# A fitted model's guesses for known or invented materials

[ML-DFT (r2SCAN)] Co3AlMn2 (space group No. 229): luminous transmittance T_lum for a 10 nm thin film = 24 %
[ML-DFT (r2SCAN)] Zn2Ga12Ge3AsPd4 (space group No. 2): luminous transmittance T_lum for a 10 nm thin film = 14 %
[ML-DFT (r2SCAN)] Ca2Ir2Sn3Al (space group No. 8): luminous transmittance T_lum for a 10 nm thin film = 34 %
[ML-DFT (r2SCAN)] TiRh3In2 (space group No. 44): luminous transmittance T_lum for a 10 nm thin film = 20 %
[ML-DFT (r2SCAN)] Sc4AlSn2Pd4 (space group No. 119): luminous transmittance T_lum for a 10 nm thin film = 27 %
[ML-DFT (r2SCAN)] BaSr2InAl (space group No. 123): luminous transmittance T_lum for a 10 nm thin film = 44 %
[ML-DFT (r2SCAN)] Sc5Pd2In4 (space group No. 55): luminous transmittance T_lum for a 10 nm thin film = 27 %
[ML-DFT (r2SCAN)] Chevrel-phase LuMo6Se8: luminous transmittance T_lum for a 10 nm thin film = 27 %
[ML-DFT (r2SCAN)] Ru7SnAs2 (space group No. 139): luminous transmittance T_lum for a 10 nm thin film = 16 %
[ML-DFT (r2SCAN)] Ba3AgPd2O9 (space group No. 164): luminous transmittance T_lum for a 10 nm thin film = 55 %
[ML-DFT (r2SCAN)] CaCu (space group No. 141): luminous transmittance T_lum for a 10 nm thin film = 44 %
[ML-DFT (r2SCAN)] Nb3N2 (space group No. 62): luminous transmittance T_lum for a 10 nm thin film = 19 %